Surrogate-model predictions for materials that may not exist (not first-principles results):

According to ML-r2SCAN, the NiOs/a-ZrO₂ interface (remark: a learned potential made the glass; this method failed a lab check) has an effective work function of 4.45 eV.

At the ML-r2SCAN level, the Sc_Pu + Pu_Sc antisite pair in CaScPuO₆ [P3̄1c] (charge: 0) shows a swap energy ΔE_swap for two nearby atoms of 1.77 eV.

According to ML-r²SCAN+rVV10 with HSE06 band edges, Pnma BaCO₃(001) on Fm3̄m GeTe(111) has a valence band lineup (BaCO₃ measured from GeTe) of -2.70 eV.

At the ML-r²SCAN+rVV10 level, amorphous InTeSe (atomic ratio In:Te:Se = 29:20:51) (remark: a learned potential made the glass) shows a formation energy of -0.38 eV per atom.

At the ML-r2SCAN level, LiCuMgSe2 [Pbcn] shows a bulk elastic modulus of 44.6 GPa.

According to ML-HSEsol, LuAg₈Ca₁₆Ga₇Te₃₂ [I4̄2m] has an estimated E_gap of 2.00 eV.

According to ML-r²SCAN+rVV10, Rb2ZnSbH [P21/m] has an effective mass of electrons of 0.60 m0.

At the ML-r2SCAN level, Sr₂B₄Se₁₃ [P2₁/c] shows a lattice contribution to the thermal conductivity at 300 K (directional average, single isotope per element, r2SCAN + BTE) of 0.57 W/(m K).

According to ML-r²SCAN+rVV10, GeSbSe4 [R-3m] has an enthalpy of formation of -0.18 eV per atom.

According to ML-r²SCAN with HSE06 band edges, Fᵢ in FeF₃ [R3̄c] (remark: further charges may be stable) has a (+/0) donor level above the valence band of 1.38 eV.

According to ML-r²SCAN+rVV10, the interface between Bi(0001) and MgGa₂O₄(001) (remark: this method failed a lab check) has a W_sep of 0.37 J/m^2.

According to ML-r2SCAN, V₂RhPtSn₂ [I4̄2d] (remark: without LO-TO splitting) has a top zone-centre optical mode of 244 cm-1.

At the ML-r2SCAN level, LaPdRh₂ [Pmmn] shows an enthalpy of formation of -0.55 eV per atom.

According to ML-r²SCAN+rVV10, P-1 In4Sn3O12(01-1) on P63/mmc Li3P(0001) (remark: this method failed a lab check) has a W_sep of 1.66 J/m^2.

According to ML-HSE06 + SOC, the InGaP (In content 31.25%)/AlP heterojunction, pseudomorphic on GaAs(001) (remark: this method failed a lab check) has a conduction band lineup (AlP measured from In₀.₃₁₂₅Ga₀.₆₈₇₅P) of -0.55 eV.

At the ML-r2SCAN level, ErMn4Zn8 [I4/mmm] shows an enthalpy of formation of -0.18 eV per atom.

According to ML-r2SCAN, a dilute Cu dopant in fcc Au has a heat of solution with respect to the pure elemental solute of 0.02 eV.

At the ML-r2SCAN level, S in Ta at 400 K shows a ΔG_seg at grain boundaries of -2.29 eV.

At the ML-r2SCAN level, TlSr2LaCu2O7 [Pmm2] shows an enthalpy of formation of -2.09 eV per atom.

According to ML-r2SCAN, LaZn2 [Imma] has an enthalpy of formation of -0.38 eV per atom.

At the ML-HSE06 level, AcBN₂ [R3̄c] shows an estimated E_gap of 3.09 eV.

At the ML-r2SCAN level, Ca₄Ac₄Zn₅Co₄Pt₅ [P4mm] shows a Drude plasma energy ħΩ_p of 2.04 eV.

According to an ML model of the study of adsorption in HSE06 (starting from r²SCAN+rVV10's structures), the (010) surface of KBiP2S7 [P21/c] has an energy of adsorption of CO from the Heyd–Scuseria–Ernzerhof (HSE06) functional of -0.11 eV.

At the ML model of a dielectric-dependent hybrid + SOC level, the KTa₀.₅Sb₀.₅O₃/Ca₀.₅Pb₀.₅SnO₃ heterojunction, pseudomorphic on BaSnO₃(001) (remark: this method failed a lab check) shows a conduction band lineup (Ca₀.₅Pb₀.₅SnO₃ measured from KTa₀.₅Sb₀.₅O₃) of -0.54 eV.

At the ML-r²SCAN with HSE06 band edges level, the AlP(001)–Rh₂Sn interface (remark: this method failed a lab check) shows an n-type Schottky barrier height of 0.81 eV.

At the ML-r²SCAN+rVV10 level, the (0001) surface of CaMg₂Sb₂ [P3̄m1] shows an ionisation energy of 3.98 eV.

According to ML-DD-RSH-CAM, Li_Zn in spinel ZnSc₂S₄ (remark: further charges may be stable) has a (0/-) acceptor level above the valence band of 0.08 eV.

According to ML-r²SCAN+rVV10 with HSE06 band edges, In_P in Li₃In₇P₈ [I4̄m2] (in the growth that favours it most) (remark: further charges may be stable) has a defect formation energy at mid-gap of 1.92 eV.

According to ML-HSE06, the (001) surface of CuMg₂(PO₄)₂ [P1̄] (from the bulk band edges) has an ionisation energy of 8.51 eV.

According to ML-r2SCAN, the (113) surface of CaPbTe₂ [P4/mmm] has an ionisation energy of 4.70 eV.

At the ML-r²SCAN+rVV10 level, two-layer Pd₃Pb₂Se₂ (remark: this method failed a lab check) shows a work of separation W_sep of 0.541 J/m^2.

At the ML-r²SCAN+rVV10 with HSE06 band edges level, the interface between Pt(111) and Ti-terminated CaTiO₃(010) shows an n-type Schottky barrier height of 1.11 eV.